Note: every value here is a machine-learned estimate of the named method's result; none was calculated or measured. Some random noise has been added.

With the ML-predicted DFT-HSE06 functional, the E_bind (energy cost of separating the pair) for neutral defects for the complex formed by substitutional phosphorus on the silicon site and substitutional zirconium on the hafnium site in HfO₄Si (I4₁/amd, tetragonal) works out to 1.30 eV.
For the pairing energy (neutral defects, energy cost of separating the pair) for vanadium on a lattice site paired with As on a lattice site in diamond-cubic germanium, the ML-predicted DFT-HSE06 value is about 1.2 eV.
We consider a layer of bismuth(0001) on a substrate of anti-CdI2-structured tantalum hemicarbide (01-12) with 8.8 H atoms per square nanometre sandwiched between them (remark: not checked against measurements), for which the ML-predicted DFT-r2SCAN relaxed work of separation (cost per unit area of detaching the film, with the impurity on the more favourable face) is 0.33 J m-2.
Checked the ML-predicted DFT-HSE06 trapping energy (energy released when the neutral cluster binds one more neutral interstitial) for vanadium at an interstitial site attached to a vacancy decorated with four S on adjacent substitutional sites in diamond-cubic germanium and got about 2.3 eV.
When a single MgBe2V defect in Si (remark: all defects neutral) is treated with ML-predicted DFT-HSE06, the overall binding energy is 5.12 eV.
For the segregation energy (minimum dopant energy over interface sites minus its energy within the semiconductor) of one S atom in an interstitial position at the interface of cadmium on silicon(100) (remark: an idealized interface), ML-predicted DFT-r2SCAN yields -2.66 eV.
The short answer is that the ML-predicted DFT-r2SCAN interfacial dopant segregation energy for the O interstitial at the plane of contact between chromium (bcc) and germanium(111) (remark: an idealized interface) is -1.1 eV.
Note on Mg occupying one Ge site at the germanium(100) face beneath a layer of osmium diboride (remark: an idealized interface): best-site segregation energy with ML-predicted DFT-r2SCAN is about -2.2 eV.
For one vanadium atom in an interstitial position at the interface of silicon(100) with an overlayer of magnesium (remark: an idealized interface), we find the ML-predicted DFT-r2SCAN segregation energy (best interface site versus semiconductor bulk, negative values favour pile-up) to be -1.16 eV.
The table lists the ML-predicted r2SCAN+rVV10 work of adhesion (energy per area to part the interface into relaxed surfaces, leaving the impurity where the energy is lower) for magnesium(0001) deposited over 1.1e15 Ti atoms per square centimetre on B-ended aluminium diboride-structured magnesium diboride (0001) (remark: this method has passed no lab check, and failed one on pairs that react) as 2.77 J m-2.
